Machine-learning estimates, not calculations

Sc2C(01-11) deposited on CaMoO4(101); ML-r2SCAN+rVV10 (remark: this method failed a lab check: work of separation); work of separation per unit area: 1.6 J/m2
Cs2PbCl6(100) deposited on Bi2Te2Se(0001); ML-r2SCAN+rVV10; work of separation per unit area: 0.12 J/m2
TbHg(111) deposited on ScPtSb(110); ML-r2SCAN+rVV10 (remark: this method failed a lab check: work of separation); work of separation per unit area: 2.11 J/m2
HfO2(010) (Pbca) deposited on Sb2Te2Se(0001); ML-r2SCAN+rVV10; work of separation per unit area: 0.39 J/m2
ScPt(111) deposited on In(101); ML-r2SCAN+rVV10; work of separation per unit area: 2.29 J/m2
Ca(111) deposited on Co2FeAl(100); ML-r2SCAN+rVV10; work of separation per unit area: 2.63 J/m2
Zr2Ni(110) deposited on BaCO3(100); ML-r2SCAN+rVV10 (remark: this method failed a lab check: work of separation); work of separation per unit area: 1.26 J/m2
YCo5(10-10) deposited on KF(100); ML-r2SCAN+rVV10 (remark: this method failed a lab check: work of separation); work of separation per unit area: 0.55 J/m2
Pt2B(10-10) deposited on Al4C3(0001); ML-r2SCAN+rVV10 (remark: this method failed a lab check: work of separation); work of separation per unit area: 2.43 J/m2
Sn(100) deposited on NdGa2(10-12); ML-r2SCAN+rVV10; work of separation per unit area: 1.63 J/m2
YPt2(111) deposited on GaPO4(0001); ML-r2SCAN+rVV10 (remark: this method failed a lab check: work of separation); work of separation per unit area: 3.32 J/m2
R-3m Y2C(0001) on Pm-3m NdCd(111); ML-r2SCAN+rVV10; work of separation per unit area: 1.82 J/m2
Fm-3m Pt(100) on Pnma CsPbBr3(010); ML-r2SCAN+rVV10 (remark: this method failed a lab check: work of separation); work of separation per unit area: 1.15 J/m2
Os(0001) deposited on ScAlO3(001); ML-r2SCAN+rVV10 (remark: this method failed a lab check: work of separation); work of separation per unit area: 1.82 J/m2
R-3 ZnSnF6(11-20) on C2/m ZnV2O6(10-1); ML-r2SCAN+rVV10; work of separation per unit area: 0.63 J/m2
FeAs2(101) deposited on Pb2ZrTiO6(110) [perovskite (100)]; ML-r2SCAN+rVV10; work of separation per unit area: 1.15 J/m2
I4/m Ti4O5(100) on Pm-3m CoGa(110); ML-r2SCAN+rVV10; work of separation per unit area: 2.7 J/m2
Hf(10-11) deposited on Pd4Se(100); ML-r2SCAN+rVV10; work of separation per unit area: 4.87 J/m2
InTe(111) deposited on LaPb3(111); ML-r2SCAN+rVV10; work of separation per unit area: 0.84 J/m2
Be(0001) deposited on HfS2(0001); ML-r2SCAN+rVV10 (remark: this method failed a lab check: work of separation); work of separation per unit area: 0.36 J/m2
ScS(100) deposited on GeSe(001); ML-r2SCAN+rVV10 (remark: this method failed a lab check: work of separation); work of separation per unit area: 0.66 J/m2
HfB2(0001) deposited on rhombohedral LaAlO3(10-14); ML-r2SCAN+rVV10 (remark: this method failed a lab check: work of separation); work of separation per unit area: 2.37 J/m2
TiPtSn(110) deposited on cubic ZrO2(110); ML-r2SCAN+rVV10; work of separation per unit area: 2.05 J/m2
CuAl2(211) deposited on ScS(100); ML-r2SCAN+rVV10; work of separation per unit area: 1.37 J/m2
CoPt(101) deposited on Ta(110); ML-r2SCAN+rVV10; work of separation per unit area: 5.32 J/m2
Mn2Au(001) deposited on monoclinic MoO2(10-1); ML-r2SCAN+rVV10; work of separation per unit area: 2.38 J/m2
Pm-3m HoTl(110) on Pmn21 WTe2(001); ML-r2SCAN+rVV10; work of separation per unit area: 0.94 J/m2
TaN(10-10) (P-62m) deposited on ScTaO4(010); ML-r2SCAN+rVV10 (remark: this method failed a lab check: work of separation); work of separation per unit area: 2.75 J/m2
BiI3(01-12) deposited on AlP(110); ML-r2SCAN+rVV10; work of separation per unit area: 0.45 J/m2
PtGe(001) deposited on Cu2HgSiTe4(103); ML-r2SCAN+rVV10 (remark: this method failed a lab check: work of separation); work of separation per unit area: 1.13 J/m2
ZrTe2(0001) deposited on BiF3(101); ML-r2SCAN+rVV10 (remark: this method failed a lab check: work of separation); work of separation per unit area: 0.21 J/m2
fcc Co(100) deposited on RbBr(100); ML-r2SCAN+rVV10 (remark: this method failed a lab check: work of separation); work of separation per unit area: 0.27 J/m2